Ge$_{0.21}$Si$_{0.09}$As$_{0.33}$Te$_{0.37}$ glass
functional: ML-r2SCAN+rVV10
remark: a learned potential made the glass
mass density: 4.98 g/cm3